{"compound": "monoclinic Nd7Se6Cl9", "space_group": "P2/c", "system": "(110) face, from the bulk band edges", "method": "ML-HSE06", "remark": "4f levels left out", "ionization potential [eV]": 6.06}
{"compound": "trigonal Nb2RaK2O7", "space_group": "P-3m1", "system": "(10-11) face, from the bulk band edges", "method": "ML-HSE06", "ionization potential [eV]": 5.80}
{"compound": "orthorhombic NbMg2N3", "space_group": "Cmc21", "system": "(021) face, from the bulk band edges", "method": "ML-HSE06", "ionization potential [eV]": 5.19}
{"compound": "orthorhombic Ba3BeO5", "space_group": "Pma2", "system": "(111) face, from the bulk band edges", "method": "ML-r²SCAN", "ionization potential [eV]": 3.28}
{"compound": "monoclinic C8H8Ag2N8", "space_group": "P21/c", "system": "(11-1) face, from the bulk band edges", "method": "ML-r2SCAN+rVV10", "ionization potential [eV]": 6.02}
{"compound": "orthorhombic beryllium dihydride", "space_group": "Pnma", "system": "(101) face, from the bulk band edges", "method": "ML-HSE06", "ionization potential [eV]": 8.47}
{"compound": "orthorhombic Sr2NaKP2O8", "space_group": "Cmc21", "system": "(110) face, from the bulk band edges", "method": "ML-r²SCAN", "ionization potential [eV]": 5.50}
{"compound": "rhombohedral WSrBa2O6", "space_group": "R-3", "system": "(01-12) face, from the bulk band edges", "method": "ML-r²SCAN", "ionization potential [eV]": 4.50}
{"compound": "Gd5Y11O24", "space_group": "P1", "system": "(001) surface, from the bulk band edges", "method": "ML-HSE06", "ionization potential [eV]": 5.62}
{"compound": "cubic SnMnSr2O6", "space_group": "Fm-3m", "system": "(100) face, from the bulk band edges", "method": "ML-HSE06", "ionization potential [eV]": 5.72}
{"compound": "tetragonal Cu2K4Te2S", "space_group": "I-42m", "system": "(101) face, from the bulk band edges", "method": "ML-HSE06", "ionization potential [eV]": 3.36}
{"compound": "monoclinic Pd2BaSe4", "space_group": "P21/m", "system": "(010) face, from the bulk band edges", "method": "ML-r2SCAN+rVV10", "ionization potential [eV]": 5.47}
{"compound": "C10H13N3O7", "space_group": "P21", "system": "(11-1) surface, from the bulk band edges", "method": "ML-r²SCAN", "ionization potential [eV]": 6.19}
{"compound": "tetragonal AgCdAlPoTe5", "space_group": "P-4", "system": "(110) face, from the bulk band edges", "method": "ML-r2SCAN+rVV10", "ionization potential [eV]": 5.27}
{"compound": "trigonal tin(IV) sulfide", "space_group": "P-3m1", "system": "(0001) face, from the bulk band edges", "method": "ML-HSE06", "ionization potential [eV]": 7.29}
{"compound": "rhombohedral GaCaLiAsS", "space_group": "R-3m", "system": "(01-18) face, from the bulk band edges", "method": "ML-r2SCAN+rVV10", "ionization potential [eV]": 3.60}
{"compound": "cubic barium manganese trioxide", "space_group": "Pm-3m", "system": "(211) face, from the bulk band edges", "method": "ML-HSE06", "ionization potential [eV]": 6.39}
{"compound": "Ba2PtIrO6", "space_group": "C2/m", "system": "(110) surface, from the bulk band edges", "method": "ML-r²SCAN", "ionization potential [eV]": 3.41}
{"compound": "hexagonal VGaY3S7", "space_group": "P63", "system": "(10-11) face, from the bulk band edges", "method": "ML-HSE06", "ionization potential [eV]": 5.65}
{"compound": "cubic BiLa3Se3", "space_group": "P213", "system": "(211) face, from the bulk band edges", "method": "ML-r²SCAN", "ionization potential [eV]": 4.17}
{"compound": "Ca3LaTa2CuN6", "space_group": "Pna21", "system": "(011) surface, from the bulk band edges", "method": "ML-HSE06", "ionization potential [eV]": 3.18}
{"compound": "TbRhO3", "space_group": "Pnma", "system": "(001) surface, from the bulk band edges", "method": "ML-HSE06", "remark": "4f levels left out", "ionization potential [eV]": 5.70}
{"compound": "tetragonal Au2BaF8", "space_group": "I-4", "system": "(121) face, from the bulk band edges", "method": "ML-r²SCAN", "ionization potential [eV]": 8.89}
{"compound": "Ba6CrWO12", "space_group": "I41/a", "system": "(123) surface, from the bulk band edges", "method": "ML-HSE06", "ionization potential [eV]": 4.93}